Learned estimates of DFT results for real and hypothetical materials

CaVSi₄O₁₀ (101) (P4/ncc), from the bulk band edges by ML-r2SCAN+rVV10 -> E_vac − E_VBM 4.4 eV
Sr3Ga2P4 (C2/c), (101) surface, from the bulk band edges by ML-r2SCAN -> E_vac − E_VBM 3.7 eV
B₁₂H₈Ba₂O₆ (010) (P2₁/c), from the bulk band edges by ML-HSE06 -> E_vac − E_VBM 6.7 eV
Na2ZnF4 (Pnma), (101) surface, from the bulk band edges by ML-HSE06 -> E_vac − E_VBM 8.7 eV
Cs₆KAg₂I₉ (100) (C2/c), from the bulk band edges by ML-HSE06 -> E_vac − E_VBM 5.4 eV
HfSiO₄ (hafnium silicate) (I4₁/a), (110) slab, from the bulk band edges by ML-HSE06 -> E_vac − E_VBM 8.9 eV
Zn₃Te₂S (100) (P2₁), from the bulk band edges by ML-r2SCAN -> E_vac − E_VBM 5.5 eV
Ba₂MnWO₆ (barium manganese tungstate) (Fm3̄m), (110) slab, from the bulk band edges by ML-r2SCAN+U -> E_vac − E_VBM 5.3 eV
RaCu₄S₃ (001) (Cmcm), from the bulk band edges by ML-HSE06 -> E_vac − E_VBM 3.2 eV
GeS₂ (germanium disulfide) (R3̄m), (0001) slab, from the bulk band edges by ML-HSE06 -> E_vac − E_VBM 7.0 eV
Ca5Al2Sn3O14 (C2/c), (10-1) surface, from the bulk band edges by ML-r2SCAN -> E_vac − E_VBM 5.6 eV
Li₂AgPaS₄ (001) (P2/m), from the bulk band edges by ML-HSE06 -> E_vac − E_VBM 5.1 eV
Ra₃Y₂N₄ (101) (C2/c), from the bulk band edges by ML-r2SCAN -> E_vac − E_VBM 2.0 eV
NiTi3O8 (Cmmm), (041) surface, from the bulk band edges by ML-HSE06 -> E_vac − E_VBM 8.0 eV
SrLaCuTe2S (Cmcm), (110) surface, from the bulk band edges by ML-r2SCAN+rVV10 -> E_vac − E_VBM 5.1 eV
Ca₂SnON₂ (022̄1) (P3̄m1), from the bulk band edges by ML-HSE06 -> E_vac − E_VBM 4.3 eV
Ag₂CdSiS₄ (120) (Pmn2₁), from the bulk band edges by ML-HSE06 -> E_vac − E_VBM 6.1 eV
AgC₆O₃TiH₂Cl₂ (001) (P1̄), from the bulk band edges by ML-HSE06 -> E_vac − E_VBM 6.7 eV
Cu₆Ge₃Te₁₁Se (201) (P2₁), from the bulk band edges by ML-r2SCAN+rVV10 -> E_vac − E_VBM 5.1 eV
Ca₃As₂S₆ (100) (P1̄), from the bulk band edges by ML-r2SCAN -> E_vac − E_VBM 5.3 eV
Sc₇ZnSnS₅F₁₅ (101̄) (P1), from the bulk band edges by ML-HSE06 -> E_vac − E_VBM 6.1 eV
YOCl (yttrium oxychloride) (P4/nmm), (100) slab, from the bulk band edges by ML-r2SCAN -> E_vac − E_VBM 6.3 eV
Cu₂O (cuprous oxide) (Fd3̄m), (100) slab, from the bulk band edges by ML-r2SCAN+U -> E_vac − E_VBM 5.0 eV
ScSe₂ (001) (C2/m), from the bulk band edges by ML-r2SCAN -> E_vac − E_VBM 5.4 eV
Mn2OF3 (Pnma), (100) surface, from the bulk band edges by ML-r2SCAN+U -> E_vac − E_VBM 6.0 eV
CrV₃O₆ (001) (P1), from the bulk band edges by ML-r2SCAN -> E_vac − E_VBM 4.0 eV
Ba₂₄CuMo₇O₄₈ (011) (P1), from the bulk band edges by ML-HSE06 -> E_vac − E_VBM 4.7 eV
Mg₅BaO₆ (131) (C2/m), from the bulk band edges by ML-HSE06 -> E_vac − E_VBM 4.9 eV
Ba₃CaNb₂O₉ (barium calcium niobate) (C2/c), (100) slab, from the bulk band edges by ML-r2SCAN -> E_vac − E_VBM 5.7 eV
CuZnTeI (R3m), (11-20) surface, from the bulk band edges by ML-r2SCAN+rVV10 -> E_vac − E_VBM 5.0 eV
BaMgO₂ (011̄2) (P3₁21), from the bulk band edges by ML-HSE06 -> E_vac − E_VBM 5.7 eV
Rb₅TaS₄F₂ (124) (Amm2), from the bulk band edges by ML-r2SCAN+rVV10 -> E_vac − E_VBM 4.4 eV